{"formula": "Cs2TeSe4", "sg": "No. 12", "xc": "ML-r2SCAN+rVV10", "cohesive energy with spin-orbit coupling [eV/atom]": 2.8}
{"formula": "In0.5Al0.1875Ga0.3125As/Ge1−xSnx (x = 0.125), pseudomorphic on InP(001)", "xc": "ML-HSE06 with spin–orbit coupling", "estimated second layer's gap [eV]": 0.18}
{"formula": "Si6H6F2O4", "sg": "No. 7", "xc": "ML-r2SCAN+rVV10", "estimated gap slope with log volume [eV]": 1.8}
{"formula": "CsCr6Fe3Hg3O26", "sg": "No. 1", "xc": "ML-r2SCAN+U", "estimated least direct gap slope with log volume [eV]": 0.3}
{"formula": "Cs2UGePd3S7", "sg": "No. 42", "xc": "ML-r2SCAN", "largest spin moment within a sphere [μB]": 1.9}
{"formula": "Sr5As4P4", "sg": "No. 12", "xc": "ML-r2SCAN", "cohesive energy [eV/atom]": 3.7}
{"formula": "C11H11N3Se3", "sg": "No. 4", "xc": "ML-HSE06", "estimated least direct gap [eV]": 2.5}
{"formula": "intermetallic In2RhAl3", "sg": "No. 127", "xc": "ML-r2SCAN", "reflectance (dip in reflectance) [%]": 61}
{"formula": "HfZr2Sc4InNi", "sg": "Pmma", "xc": "ML-r2SCAN", "least unscreened plasma energy over polarisations [eV]": 1.7}
{"formula": "AgInTeSe", "sg": "No. 9", "case": "O_Te", "xc": "ML-HSE06", "remark": "further charges may be stable", "transition level below conduction band (0/-1) [eV]": 0.0}
{"formula": "MgTiSi2Ni14Sn2", "sg": "No. 160", "xc": "ML-r2SCAN", "highest plasma frequency [eV]": 2.4}
{"formula": "intermetallic Y6Zn5In", "sg": "No. 71", "xc": "ML-r2SCAN", "resistivity times mean free path [×10⁻¹⁶ Ω m²]": 17}
{"formula": "Gd2Ti2O5Se2", "sg": "No. 139", "xc": "ML-r2SCAN", "birefringence": 0.10}
{"formula": "HfP2PdO7", "sg": "No. 2", "xc": "ML-r2SCAN+rVV10", "estimated least direct gap with spin-orbit coupling [eV]": 1.5}
{"formula": "AlHf4C2O", "sg": "No. 187", "xc": "ML-r2SCAN", "absorption of a small sphere in water (400 to 700 nm) [μm²/μm³]": 18}
{"formula": "TlUVO6 (thallium uranium vanadium oxide)", "sg": "No. 5", "xc": "ML-r2SCAN", "hole density of states mass [m_e]": 3.8}